Neural-network predictions for real and hypothetical materials (not calculations)

Q: What does ML-r²SCAN+rVV10 with HSE06 band edges give for interstitial O in CAsOF7 [P1] (remark: further charges may be stable)?
A: The transition level above valence band (0/-1) is 4.4 eV.

Task: estimate the ML-hybrid DFT (HSE06) result for glassy Ga–Si–Sb–Te (29 at.% Ga, 15 at.% Si, 17 at.% Sb and 39 at.% Te) (remark: a learned potential made the glass).
Answer: predicted gap without tail states 1.6 eV

Q: What does ML-hybrid DFT (HSE06) give for Si vacancy in SiAg2Te2Se [Cmc21] (remark: further charges may be stable)?
A: The transition level above valence band (0/-1) is 0.5 eV.

Q: What does ML-DFT (r2SCAN) give for the (010) CuTaLaSi surface [#63]?
A: The surface energy is 0.8 J/m2.

Task: estimate the ML-DFT (r2SCAN) result for amorphous Y75Ni20Hf5 oxide (remark: a learned potential made the glass).
Answer: static dielectric constant 19

Task: estimate the ML-DFT (r2SCAN) result for NaGeO₅P [#15] (absolute temperature 300 K).
Answer: isotopically pure lattice thermal conductivity 6 W/(m K)

Task: estimate the ML-DFT (r2SCAN) result for V₁₂NiCa₁₁F₇₂ [#12].
Answer: predicted band gap 0.7 eV

Task: estimate the ML-r²SCAN+rVV10 with HSE06 band edges result for I4/m Nb5Se4(110) on I-42m Zr3GeO8(001) (remark: this method failed a lab check).
Answer: electron barrier 1.2 eV

Task: estimate the ML-hybrid DFT (HSE06) result for BaZnF4 [Cmc21].
Answer: predicted band gap 7.1 eV

Q: What does an ML model of a dielectric-dependent hybrid with spin–orbit coupling give for the AgNbO₃–PbHfO₃ heterointerface on a (001) NaSbO₃ substrate (remark: this method failed a lab check)?
A: The electron barrier from the first layer into the second is 0.9 eV.

Task: estimate the ML-r²SCAN with hybrid band edges result for a B₀.₇Ta₀.₃O₁.₈/4H-SiC gate stack (remark: a learned potential made the glass; this method failed a lab check).
Answer: electron barrier 1.2 eV

Q: What does ML-HSE06 with spin–orbit coupling give for the In₀.₅Ga₀.₅As–In₀.₃₁₂₅Al₀.₆₈₇₅As heterointerface on a (110) InP substrate (remark: this method failed a lab check)?
A: The electron barrier from the first layer into the second is 0.7 eV.

Q: What does ML-r²SCANh give for CuSiPS [R3m]?
A: The static permittivity is 10.

Task: estimate the ML-r²SCAN with HSE06 band edges result for a PdZn contact on N-terminated diamond(111) (remark: this method failed a lab check).
Answer: electron barrier 0.6 eV

Q: What does ML-r²SCAN+rVV10 give for AuBaAs [#194]?
A: The energy of formation is -1.1 eV/atom.

Task: estimate the ML-r²SCAN+rVV10 result for monolayer SnO supported on Ni(111).
Answer: unrelaxed work of separation 1.8 J/m²

Q: What does ML-RPBE give for the (101̄2) Bi₂Sc₃S surface [#164]?
A: The adsorption energy of H2O by RPBE is -0.6 eV.

Task: estimate the ML-r²SCAN+rVV10 result for the (021) WMn₇Co₈S₁₆ surface [#8].
Answer: surface energy 0.8 J/m2

Q: What does ML-r²SCAN with HSE06 band edges give for interstitial Ga in GaAuS₂ [#9] (at the chemical potential limit most favorable to the defect) (remark: further charges may be stable)?
A: The formation energy with Fermi level in mid gap is 3.2 eV.

Task: estimate the ML-r²SCAN+rVV10 result for ScTl₃S₃ [#11].
Answer: predicted band gap 0.9 eV

Task: estimate the ML-r²SCAN+U and HSE06 result for ZnNi(SeO3)2 [Cmc21].
Answer: static permittivity 9

Task: estimate the ML-DFT (r2SCAN) result for the (100) Ta₃RuLu₁₂O₂₈ surface [#4].
Answer: surface energy 1.5 J/m2

Q: What does ML-DFT (r2SCAN) give for ZrBaTeO₆ [#163]?
A: The mean electron mass is 0.8 m_e.

Q: What does ML-DFT (r2SCAN) give for Li4SrAs2 [P3121] (at 300 K)?
A: The isotopically pure lattice thermal conductivity is 2.5 W/(m K).